{"compound": "Al9 Co2 Sr1", "space_group": "#191", "system": "Al_Co + Co_Al antisite pair, charge: 0", "method": "ML-r2SCAN meta-GGA", "total energy change on exchanging the positions of two nearby atoms [eV]": 3.48}
{"compound": "In4As3P", "space_group": "Pmm2", "system": "Tm on In's site, in the growth that favours it most", "method": "ML-r²SCAN+rVV10 with HSE06 band edges", "remark": "further charges may be stable", "formation energy ΔEf with the Fermi level at the center of the bandgap [eV]": 1.69}
{"compound": "SrAu2Al2", "space_group": "P4/nmm", "method": "ML-PBEsol + SOC", "electron-phonon resistivity at 300 K [μΩ-cm]": 26.1}
{"compound": "Ge3 O4", "space_group": "#135", "system": "N atom occupying an O lattice site (N_O)", "method": "ML-r²SCAN with HSE06 band edges", "remark": "further charges may be stable", "(0/-) defect level above the top of the valence band [eV]": 0.72}
{"compound": "beta-hafnium nitride chloride", "method": "ML-r²SCAN+rVV10", "me* [m0]": 0.87}
{"compound": "Cu8 Ga7 O16 Ru1", "space_group": "#1", "method": "ML-r2SCAN meta-GGA", "predicted bandgap [eV]": 0.06}
{"compound": "Pb(111) on fluorite-type CdF2(111)", "method": "ML-r²SCAN+rVV10", "remark": "this method failed a lab check", "interfacial work of separation [J/m^2]": 0.47}
{"compound": "Cu3 In1 Ni4 Y2", "space_group": "#115", "method": "ML-r2SCAN meta-GGA", "elastic shear modulus [GPa]": 31.0}
{"compound": "Ce1 O8 Sr6", "space_group": "#225", "method": "ML-r2SCAN meta-GGA", "ε_elec from r2SCAN": 3.43}
{"compound": "Cs1 K3 Rb2 S9 Zr3", "space_group": "#5", "method": "ML-r²SCAN+rVV10", "effective mass (holes) [m0]": 2.28}
{"compound": "amorphous SiO2/HfO2 with an oxide layer of 50% In and 50% Pm", "method": "ML-r2SCAN meta-GGA", "remark": "a learned potential made the glass; this method failed a lab check; the HfO2 is largely crystalline", "threshold voltage shift [V]": -0.360}
{"compound": "O6 Te1 Y2", "space_group": "#150", "method": "ML-r²SCANh", "remark": "without LO-TO splitting", "highest Γ-point phonon frequency [cm⁻¹]": 764}
{"compound": "ordered CuSiAsTe0.25S0.75", "space_group": "#8", "method": "ML-HSE06 hybrid DFT", "predicted bandgap [eV]": 1.03}
{"compound": "amorphous ZrSiLaOx (Zr:Si:La = 57:29:14)", "method": "ML-r2SCAN meta-GGA", "remark": "a learned potential made the glass", "DC dielectric constant": 16.8}
{"compound": "Cs3 Pu1 S8 Y3", "space_group": "#166", "method": "ML-r2SCAN meta-GGA", "me* [m0]": 8.3}
{"compound": "Sc2(TeO3)3", "space_group": "Pnma", "system": "Ni on Sc's site", "method": "ML-DD-RSH-CAM", "remark": "further charges may be stable", "(0/-) defect level above the top of the valence band [eV]": 0.93}